Estimates for ideal, clean interfaces

Calculations on Fm-3m TaN(100) on Fddd RuAl2(111) with estimated r2SCAN+rVV10 (remark: this method failed a lab check: work of separation) yield an interfacial work of separation of 2.26 J m⁻².

Calculations on Ir4Si5(001) (P21/m) on top of SrS2(112) (I4/mcm) with estimated r2SCAN+rVV10 (remark: this method failed a lab check: work of separation) yield an interfacial work of separation of 1.43 J m⁻².

Calculations on P63/mmc La(0001) on Pm-3m TiIr3(110) with estimated r2SCAN+rVV10 yield an interfacial work of separation of 4.4 J m⁻².

Calculations on PtSb(10-10) (P63/mmc) on top of TlI(001) (Cmcm) with estimated r2SCAN+rVV10 (remark: this method failed a lab check: work of separation) yield an interfacial work of separation of 0.37 J m⁻².

With estimated r2SCAN+rVV10, we obtain for RbLaS2(0001) (R-3m) on top of CdSe(0001)A (P63mc) an interfacial work of separation of 0.24 J m⁻².

Calculations on Co(110) (Fm-3m) on top of CuBS2(101) (I-42d) with estimated r2SCAN+rVV10 (remark: this method failed a lab check: work of separation) yield an interfacial work of separation of 2.27 J m⁻².

Calculations on Ta(100) (Im-3m) on top of SrAg5(10-10) (P6/mmm) with estimated r2SCAN+rVV10 yield an interfacial work of separation of 2.85 J m⁻².

With estimated r2SCAN+rVV10, we obtain for BaS3(101) (P-421m) on top of Mg3Sb2(10-11) (P-3m1) an interfacial work of separation of 0.64 J m⁻².

With estimated r2SCAN+rVV10, we obtain for Fm-3m NiO(100) on P3221 SiO2(10-10) an interfacial work of separation of 1.66 J m⁻².

With estimated r2SCAN+rVV10, we obtain for PdCoO2(01-15) (R-3m) on top of CuAlTe2(110) (I-42d) (remark: this method failed a lab check: work of separation) an interfacial work of separation of 1.65 J m⁻².

With estimated r2SCAN+rVV10, we obtain for LiTl(100) (Pm-3m) on top of ScAlN2(110) (Pmc21) [wurtzite (10-10)] (remark: this method failed a lab check: work of separation) an interfacial work of separation of 1.45 J m⁻².

With estimated r2SCAN+rVV10, we obtain for Pm-3n V3Sb(100) on Pnma TiSi(001) an interfacial work of separation of 3.07 J m⁻².